Estimates, from a fitted model

# ML-estimated modulus of elasticity [GPa]; ML-estimated heat conductivity [W m⁻¹ K⁻¹]; ML-estimated Debye characteristic temperature [kelvins]; ML-estimated volume per atom [Å³]; ML-estimated maximum zone-centre phonon frequency [cm⁻¹]
C1 O2 Sn1 = 37.5 3.27 250 15.46 1558
Ta2 Zr1 = 91 16.3 180 20.0 212
Nb0.2Mo0.8N0.55 = 380 21.0 520 11.52 591
Cr2AlO = 198 8.3 520 11.66 511
tantalum dihydride = 176 38.7 390 7.77 1575
CsBa₀.₈₂Ti₁.₁₈O₄ = 73 1.13 290 17.92 859
Zr2HfN = 181 22.7 300 17.71 558
Ga2 Ge2 O7 = 152 7.9 490 11.80 985
NiGe₃H₄C₅ = 31.6 3.89 270 13.27 2831
Ta₀.₅₉V₀.₄₁C = 502 25.5 670 10.33 709
Ta6 V1 = 169 34.5 250 17.53 220
B2 Co2 Er1 = 253 43.9 480 11.59 633
N1 O4 Ti4 V1 = 272 5.7 620 10.36 662
N2 O3 Ti3 Zr2 = 296 9.5 580 11.23 607
O7 Sn1 Zr3 = 179 2.29 470 12.95 763
Ti₀.₉Nb₀.₁C = 469 35.3 900 10.56 683
CrCl₂.₉₈O₀.₀₂ = 38.9 2.21 260 21.8 404
Co12 N7 Sc2 = 249 4.18 500 9.94 662
LaNd2NbO7 = 171 0.89 420 14.41 806
Ti₀.₄₆V₀.₅₄B₂ = 578 74 1100 8.15 919
Mn₀.₀₅Zn₀.₉₅ = 109 42.9 320 14.98 231
V₀.₂₃₂₈Ti₀.₆₅Ta₀.₁₁Nb₀.₀₀₇₂C = 470 20.4 810 10.21 726
C5 Mo1 Nb1 Os1 Ti1 Zr1 = 412 15.4 600 11.08 730
Pt3 Si1 = 183 5.4 250 14.41 360
Li2 Ni1 Se8 = 38.7 1.14 210 22.2 335
Ca13 Co3 N15 P2 = 131 3.25 470 14.89 930
Ti₀.₉₁Nb₀.₀₉C = 468 35.5 900 10.57 674
Ti₃Si₀.₅₃Ge₀.₄₇C₂ (space group P6₃/mmc) = 320 31.4 730 12.11 686
Pt2 W1 = 385 36.6 350 15.03 175
Al1 La1 Mo2 = 116 10.5 260 19.86 352
C1 N1 Ta1 Ti1 (space group Fm-3m) = 476 41.3 650 10.33 668
Al1 B2 Cu2 = 202 43.8 510 10.13 802